ML estimates for materials that may not exist.

ML-r2SCAN meta-GGA run on W5Ni4F4 [I4/m] finished: direction-averaged coefficient of linear thermal expansion (CLTE) at 300 K = 9.5 ppm/K